{"formula": "BiGaO3", "sg": "R-3c", "case": "O vacancy", "xc": "ML-r2SCAN with HSE06 band edges", "remark": "further charges may be stable", "E(+/0) - E_VBM [eV]": 2.52}
{"formula": "cubic Bi3Tl5O12", "sg": "Ia-3d", "case": "N substitutional on O (N_O)", "xc": "ML-HSE", "remark": "further charges may be stable", "E(+/0) - E_VBM [eV]": 0.89}
{"formula": "cubic Ca2AuSb", "sg": "Fm-3m", "case": "Te substitutional on Sb (Te_Sb)", "xc": "ML-r2SCAN+rVV10 with HSE06 band edges", "remark": "further charges may be stable", "E(+/0) - E_VBM [eV]": 0.31}
{"formula": "orthorhombic Zn12OsS3O11", "sg": "Pbca", "case": "O-site vacancy (V_O)", "xc": "ML-HSE", "remark": "further charges may be stable", "E(+/0) - E_VBM [eV]": 0.70}
{"formula": "hexagonal gallium(III) nitride", "sg": "P63mc", "case": "S substitutional on N (S_N)", "xc": "ML-r²SCAN", "remark": "further charges may be stable", "E(+/0) - E_VBM [eV]": 3.15}
{"formula": "orthorhombic Th5Ta10Te14O21", "sg": "Amm2", "case": "interstitial Ta (Ta_i)", "xc": "ML-r2SCAN with HSE06 band edges", "remark": "further charges may be stable", "E(+/0) - E_VBM [eV]": 0.88}
{"formula": "orthorhombic BeSiAsP", "sg": "Pmm2", "case": "Si-site vacancy (V_Si)", "xc": "ML-r2SCAN+rVV10 with HSE06 band edges", "remark": "further charges may be stable", "E(+/0) - E_VBM [eV]": 0.39}
{"formula": "rhombohedral KCeTe2", "sg": "R-3m", "case": "Ce on the K site (Ce_K)", "xc": "ML-HSE", "remark": "further charges may be stable", "E(+/0) - E_VBM [eV]": 2.14}
{"formula": "cubic Sr2TmNbO6", "sg": "Fm-3m", "case": "Tm on the Sr site (Tm_Sr)", "xc": "ML-r2SCAN with HSE06 band edges", "remark": "further charges may be stable; 4f levels left out", "E(+/0) - E_VBM [eV]": 4.11}
{"formula": "monoclinic C16H8Br2O4", "sg": "C2/c", "case": "O-site vacancy (V_O)", "xc": "ML-r2SCAN with HSE06 band edges", "remark": "further charges may be stable", "E(+/0) - E_VBM [eV]": 0.40}
{"formula": "hexagonal aluminum nitride", "sg": "P63mc", "case": "N on the Al site (N_Al)", "xc": "ML-r2SCAN with HSE06 band edges", "remark": "further charges may be stable", "E(+/0) - E_VBM [eV]": 2.36}
{"formula": "rhombohedral HgCdTeSe", "sg": "R3m", "case": "interstitial H (H_i)", "xc": "ML-HSE", "remark": "further charges may be stable", "E(+/0) - E_VBM [eV]": 0.38}
{"formula": "orthorhombic Ag2CdSnSe2S2", "sg": "Fmm2", "case": "Cl substitutional on Se (Cl_Se)", "xc": "ML-HSE", "remark": "further charges may be stable", "E(+/0) - E_VBM [eV]": 0.91}
{"formula": "MgO", "sg": "Fm-3m", "case": "O vacancy", "xc": "ML-HSE", "remark": "further charges may be stable", "E(+/0) - E_VBM [eV]": 3.79}
{"formula": "Ag2CoAlO4", "sg": "P-3m1", "case": "O vacancy", "xc": "ML-HSE", "remark": "further charges may be stable", "E(+/0) - E_VBM [eV]": 1.18}
{"formula": "monoclinic Sr2BiSbO6", "sg": "P21/c", "case": "O-site vacancy (V_O)", "xc": "ML-HSE", "remark": "further charges may be stable", "E(+/0) - E_VBM [eV]": 1.67}